Approximate values from a learned model for known or invented materials (not calculations):

## Rb₂MgPuCl₆ [Fm-3m]
ML-r2SCAN+rVV10 results
splitting between the lowest and second-lowest conduction bands: 0.25 eV

## Ra(AsF₆)F [P-1]
ML-DFT-r2SCAN results
splitting between the lowest and second-lowest conduction bands: 1.50 eV

## BaSrRe₂H₂O₈ [C2/m]
ML-DFT-r2SCAN results
splitting between the lowest and second-lowest conduction bands: 0.07 eV

## HgGa₂Te₂Se₂ [P1]
ML-r2SCAN+rVV10 results
splitting between the lowest and second-lowest conduction bands: 1.03 eV

## C₁₄H₈N₆S₂ [P-1]
ML-r2SCAN+rVV10 results
splitting between the lowest and second-lowest conduction bands: 0.20 eV

## NaTlHgF₆ [P-31c]
ML-DFT-r2SCAN results
splitting between the lowest and second-lowest conduction bands: 0.86 eV

## spinel ZnCo₂O₄
ML-DFT-r2SCAN results
splitting between the lowest and second-lowest conduction bands: 0.01 eV

## Sr₃CaY₄H₂₄Ir₄ [C2/c]
ML-DFT-r2SCAN results
splitting between the lowest and second-lowest conduction bands: 0.08 eV

## PrAlO₃ [Pnma]
ML-DFT-r2SCAN results
splitting between the lowest and second-lowest conduction bands: 0.08 eV

## Cs₄MgIn₂As₄ [Pccm]
ML-DFT-r2SCAN results
splitting between the lowest and second-lowest conduction bands: 0.33 eV

## ZnAlAsTe [Cc]
ML-r2SCAN+rVV10 results
splitting between the lowest and second-lowest conduction bands: 0.11 eV

## CuTa3O8 [P-62m]
ML-DFT-r2SCAN results
splitting between the lowest and second-lowest conduction bands: 0.05 eV

## Cd₄Al₆O₁₂Se [Pbca]
ML-DFT-r2SCAN results
splitting between the lowest and second-lowest conduction bands: 1.14 eV

## AlRhCl₆ [C2]
ML-r2SCAN+rVV10 results
splitting between the lowest and second-lowest conduction bands: 0.08 eV

## NaSrTeI [R-3m]
ML-r2SCAN+rVV10 results
splitting between the lowest and second-lowest conduction bands: 0.69 eV

## N₁₀H₁₂Se₄ [P2₁/c]
ML-r2SCAN+rVV10 results
splitting between the lowest and second-lowest conduction bands: 0.02 eV

## Ca₃Al₂HfO₈ [P-3m1]
ML-DFT-r2SCAN results
splitting between the lowest and second-lowest conduction bands: 0.52 eV

## BiSeBr [P3m1]
ML-r2SCAN+rVV10 results
splitting between the lowest and second-lowest conduction bands: 1.23 eV

## GaC₅NH₅I₃ [P-1]
ML-r2SCAN+rVV10 results
splitting between the lowest and second-lowest conduction bands: 0.09 eV

## Ba2Fe2Ag4Hg4O11 [P4/nbm]
ML-DFT-r2SCAN results
splitting between the lowest and second-lowest conduction bands: 0.64 eV

## Cs₃ZnCl₅ [I4/mcm]
ML-r2SCAN+rVV10 results
splitting between the lowest and second-lowest conduction bands: 0.74 eV

## Zn₂As₂O₇ [C2/c]
ML-DFT-r2SCAN results
splitting between the lowest and second-lowest conduction bands: 2.28 eV

## Se₇H₅BrN₂O [P2₁/c]
ML-r2SCAN+rVV10 results
splitting between the lowest and second-lowest conduction bands: 0.00 eV

## Na₃CeHg₂O₆ [C2/m]
ML-DFT-r2SCAN results
splitting between the lowest and second-lowest conduction bands: 0.66 eV